Rough figures, taken from calculations and perturbed at random

With approximate DFT-r2SCAN, we obtain for Vac_Ni-mediated Co_Ni diffusion in fluorite-type NiSi2 (Fm-3m) (remark: The final single points moved r2SCAN's barrier by +0.30 eV, so it depends on the k-points, or on which electronic state a run finds; In r2SCAN the search met a form with two or more host atoms on other elements' sites, 2.0 eV under the path's top; The r2SCAN search in 96 sites also met a path whose top is at only about 3.0 eV) a migration barrier (in all three dimensions) of 4.38 eV.
Calculations on silver hopping between interstitial positions in rhombohedral YOF (R-3m) (charge state +1) with approximate DFT-HSE06 yield a migration barrier (in all three dimensions) of 3 eV.
With approximate DFT-HSE06, we obtain for tantalum hopping between interstitial positions in ZnO (charge state +3) (remark: In r2SCAN a form with the displaced host atom further from the guest, or the host further rearranged, lies up to 0.6 eV below the lowest compact form; In r2SCAN, at the highest saddle, a mostly filled level lies 0.18 eV above the host's conduction edge, so with that method's gap the defect may not hold this charge there) a migration barrier (within the (0 0 1) plane) of 1.38 eV.
With approximate DFT-HSE06, we obtain for Vac_Cd-mediated Be_Cd diffusion in CdTe (charge state -2) (remark: The lowest form's or the saddle's largest moves, in the smaller cell and then in HSE06, add up to over 0.8 Å, so HSE06's value is less sure) a migration barrier (in all three dimensions) of 1.6 eV.
With approximate DFT-HSE06, we obtain for bromine hopping between interstitial positions in GaAs (charge state -1) a migration barrier (in all three dimensions) of 0.91 eV.
With approximate DFT-r2SCAN, we obtain for Ga migration by the vacancy mechanism in Al2O3 (C2/m) (θ-phase, on Al's site, paired with a vacancy of Al, charge -3) a migration barrier (along [0 1 0]) of 2.37 eV.
Calculations on Vac_N-mediated F_N diffusion in zincblende BN (F-43m) (charge state +3) with approximate DFT-r2SCAN (remark: The guest and the vacancy have formal charges of one sign, so they may repel, and be kept together only by the definition) yield a migration barrier (in all three dimensions) of 5.82 eV.
Calculations on Vac_Ga-mediated Si_Ga diffusion in GaP (charge state -2) with approximate DFT-r2SCAN yield a migration barrier (in all three dimensions) of 3.03 eV.
Calculations on hydrogen hopping between interstitial positions in rocksalt TiC (Fm-3m) with approximate DFT-r2SCAN yield a migration barrier (in all three dimensions) of 0.63 eV.
Calculations on chromium hopping between interstitial positions in tetragonal SrTiO3 (I4/mcm) (charge state +2, unpaired electrons: 4) with approximate DFT-HSE06 (remark: The search reached its limit of time before it had tried every likely hop, so a lower path is likelier than usual; The lowest form's or the saddle's largest moves, in the smaller cell and then in HSE06, add up to over 0.8 Å, so HSE06's value is less sure) yield a migration barrier (in all three dimensions) of 2.04 eV.
Calculations on tin hopping between interstitial positions in zincblende BAs (F-43m) (charge state +2) with approximate DFT-HSE06 (remark: r2SCAN's barrier changed by +1.13 eV from the smaller supercell to the larger, so it may not be converged in the cell's size; In r2SCAN the search met a form with two or more host atoms on other elements' sites, 2.9 eV under the path's top) yield a migration barrier (in all three dimensions) of 2.73 eV.
Calculations on zinc hopping between interstitial positions in β-Si3N4 (P63/m) (charge state +2) with approximate DFT-r2SCAN (remark: The lowest form's or the saddle's largest moves, in the smaller cell and then in HSE06, add up to over 0.8 Å, so HSE06's value is less sure) yield a migration barrier (along [0 0 1]) of 0.49 eV.
With approximate DFT-r2SCAN, we obtain for molybdenum hopping between interstitial positions in bixbyite In2O3 (Ia-3) (charge state +6) (remark: r2SCAN's barrier changed by -0.56 eV from the smaller supercell to the larger, so it may not be converged in the cell's size; In r2SCAN another form that isn't compact lies up to 0.7 eV below the one that the barrier counts from; The lowest form's or the saddle's largest moves, in the smaller cell and then in HSE06, add up to over 0.8 Å, so HSE06's value is less sure) a migration barrier (in all three dimensions) of 2.36 eV.
Calculations on Vac_Sc-mediated Be_Sc diffusion in bixbyite Sc2O3 (Ia-3) (charge state -4) with approximate DFT-HSE06 (remark: The guest and the vacancy have formal charges of one sign, so they may repel, and be kept together only by the definition) yield a migration barrier (in all three dimensions) of 2.06 eV.
Calculations on germanium hopping between interstitial positions in diamond-cubic C (Fd-3m) (charge state +2) with approximate DFT-r2SCAN yield a migration barrier (in all three dimensions) of 4.93 eV.